These calculated values have been blurred a little, so none is exact

{"compound": "rutile GeO2", "space_group": "P42/mnm", "system": "Ga occupying one Ge site next to one Ga atom in place of a host Ge atom", "method": "approximate HSE06", "pair binding energy for a Fermi level at mid-gap [eV]": -0.29}
{"compound": "wurtzite AlN", "space_group": "P63mc", "system": "nearest-neighbour pair of a single Zn atom replacing Al and one Ga atom in place of a host Al atom", "method": "approximate HSE06", "ε(0/-1) above the valence band maximum [eV]": 1.16}
{"compound": "polar orthorhombic HfO2", "system": "V_Hf-V_O complex", "method": "approximate HSE06", "remark": "v_Hf–v_O(-4) may not be converged; v_Hf–v_O(-6) may not be converged", "ε(-4/-6) − E_V [eV]": 6.03}
{"compound": "α-quartz SiO2", "system": "nearest-neighbour configuration of interstitial Li and C at a site normally held by Si", "method": "approximate HSE06", "remark": "C_Si–Li_i can rearrange into a lower defect", "binding energy for E_F pinned at mid-gap [eV]": 0.08}
{"compound": "β-Ga2O3", "system": "beryllium replacing a gallium atom beside beryllium replacing a gallium atom", "method": "approximate HSE06", "remark": "the host may rearrange around Be_Ga–Be_Ga(+1)", "binding energy (positive if they attract) (Be_Ga(0) + Be_Ga(+1) → Be_Ga–Be_Ga(+1)) [eV]": 0.19}
{"compound": "4H-SiC", "system": "Si-site Sn with an adjacent Si vacancy carrying total charge -2, unpaired electrons: 2", "method": "approximate r2SCAN", "migration barrier (within the (0 0 1) plane) [eV]": 2.59}
{"compound": "2H-WSe2", "system": "nearest-neighbor pair of a H interstitial and a missing Se atom", "method": "approximate HSE06", "complex binding energy, v_Se(0) + H_i(+1) → v_Se–H_i(+1) [eV]": 1.24}
{"compound": "crystalline InGaZnO4, with Ga and Zn ordered in rows", "system": "nearest-neighbour pair of a single In vacancy and Li occupying one Zn site", "method": "approximate HSE06", "remark": "Li_Zn–v_In(-4) may not be converged; Li_Zn–v_In can rearrange into a lower defect", "thermodynamic -3/-4 level above the valence band [eV]": 2.34}
{"compound": "α-Al2O3", "system": "Ga substituting for Al paired with Ti on the Al sublattice at nearest-neighbour distance", "method": "approximate HSE06", "remark": "some electrons of Ga_Al(-2) may be the host's own", "binding energy at E_F = the conduction band's bottom [eV]": -0.94}
{"compound": "La2O3", "space_group": "P-3m1", "system": "interstitially diffusing Fe in the +1 charge state, hexagonal, unpaired electrons: 3", "method": "approximate HSE06", "energy barrier for diffusion (excluding formation) (within the (0 0 1) plane) [eV]": 0.66}
{"compound": "bixbyite In2O3", "system": "O interstitial and the O_i defect side by side", "method": "approximate HSE06", "binding energy associated with O_i(0) + O_i(+1) → O_i–O_i(+1) [eV]": 0.3}
{"compound": "Hf0.5Zr0.5O2 in hafnia's polar orthorhombic form, with Hf and Zr in alternate (001) planes", "system": "Al on Hf's site next to a vacancy of O", "method": "approximate HSE06", "binding energy (positive if they attract) (Al_Hf(0) + v_O(+2) → Al_Hf–v_O(+2)) [eV]": 0.75}
{"compound": "zinc-blende CdTe", "space_group": "F-43m", "system": "Ga at a site normally held by Cd in the first coordination shell of the Cd monovacancy", "method": "approximate HSE06", "+1/-1 transition level relative to the CBM (downward) [eV]": 1.28}
{"compound": "BAs", "space_group": "F-43m", "system": "Ta interstitial in charge state 0, zinc-blende, unpaired electrons: 1", "method": "approximate r2SCAN", "hopping barrier for long-range diffusion (in all three dimensions) [eV]": 3.35}
{"compound": "zinc-blende ZnS", "space_group": "F-43m", "system": "nearest-neighbor pair of a vacancy on the Zn site and substitutional Ag on the Zn sublattice", "method": "approximate HSE06", "remark": "the host may rearrange around Ag_Zn–v_Zn(0); Ag_Zn–v_Zn can rearrange into a lower defect", "ε(0/-1) referenced to the valence band edge [eV]": 0.67}
{"compound": "bulk hexagonal BN", "system": "N substituting for B paired with a B vacancy", "method": "approximate HSE06", "CBM-referenced depth of ε(+1/0) [eV]": 3.66}
{"compound": "tetragonal SnO", "system": "F_O-N_O complex", "method": "approximate HSE06", "neutral-state association energy [eV]": 0.91}
{"compound": "diamond cubic Si", "space_group": "Fd-3m", "system": "Zn_Si-C_i pair", "method": "approximate HSE06", "remark": "Zn_Si–C_i(0) can rearrange into a lower defect; Zn_Si–C_i(0) has rearranged away from the named sites; the host may rearrange around Zn_Si–C_i(0); Zn_Si–C_i can rearrange into a lower defect", "binding energy in the neutral charge state [eV]": 2.08}
{"compound": "beta-Si3N4", "system": "nearest-neighbour configuration of O substituting for N and Ge on the Si sublattice", "method": "approximate HSE06", "remark": "the host may rearrange around Ge_Si–O_N(-3); some electrons of Ge_Si–O_N(-3) may be the host's own", "transition level above valence band (-1/-3) [eV]": 5.71}
{"compound": "Pt", "space_group": "Fm-3m", "system": "B migration by the interstitial mechanism, fcc", "method": "approximate r2SCAN", "migration barrier (in all three dimensions) [eV]": 1.2}
{"compound": "cubic ZnSe", "system": "complex of a nitrogen atom occupying a selenium site and a vacant zinc site", "method": "approximate HSE06", "remark": "N_Se–v_Zn can rearrange into a lower defect", "association energy for N_Se(-1) + v_Zn(-1) → N_Se–v_Zn(-2) [eV]": 0.21}
{"compound": "wurtzite ZnO", "system": "Al substituting for Zn and a vacancy on the Zn sublattice side by side", "method": "approximate HSE06", "complex binding energy for total charge 0 [eV]": 0.67}
{"compound": "monoclinic ZrO2", "system": "H_i interstitial beside the O vacancy", "method": "approximate HSE06", "remark": "the atom fills the vacancy", "binding energy (positive if they attract) (v_O(0) + H_i(+1) → v_O–H_i(+1)) [eV]": 2.46}
{"compound": "ZrSiO4", "space_group": "I41/amd", "system": "vacancy-mediated N_O (V_O partner) in the +1 charge state, zircon-type", "method": "approximate r2SCAN", "remark": "In r2SCAN a form with the empty site further from the guest, or the host further rearranged, lies up to 0.5 eV below the lowest compact form; The r2SCAN search in 96 sites also met a path whose top is at only about 1.8 eV", "migration barrier (along [1 0 0]) [eV]": 2.31}
{"compound": "TaN", "system": "Ga_Ta + V_Ta complex, WC-type", "method": "approximate r2SCAN", "migration barrier (within the (0 0 1) plane) [eV]": 3.15}
{"compound": "bulk 2H-WS2", "system": "Re_W substitution", "method": "approximate HSE06", "remark": "the donor level of Re_W is probably too deep", "energy of the +1/0 transition above the valence band top [eV]": 1.45}
{"compound": "wurtzite BeO", "space_group": "P63mc", "system": "Li on Be's site next to Li on Be's site", "method": "approximate HSE06", "binding energy, neutral complex from neutral partners [eV]": -0.46}
{"compound": "YOF", "space_group": "R-3m", "system": "beryllium migration by the interstitial mechanism, rhombohedral, charge +2", "method": "approximate r2SCAN", "kinetic barrier to long-range diffusion (within the (0 0 1) plane) [eV]": 1.09}
{"compound": "orthorhombic YF3", "system": "interstitial B atoms, q = +3", "method": "approximate r2SCAN", "migration enthalpy (along [0 1 0]) [eV]": 1.65}